| crystal | symmetry | theory | remark | predicted energy gap [eV] |
|---|---|---|---|---|
| Ag3AuTe2 | P-1 | ML-r2SCAN+rVV10 | - | 0.00 |
| terbium silver uranium oxide TbAgUO₅ | C2/m, no. 12 | ML-r²SCAN | 4f levels left out | 1.54 |
| rubidium silver plutonium telluride Rb₂Ag₂PuTe₄ | C2/m, no. 12 | ML-r2SCAN+rVV10 | - | 0.00 |
| intermetallic ZrRh₃Au₂ | R3m, no. 160 | ML-r²SCAN | - | 0.00 |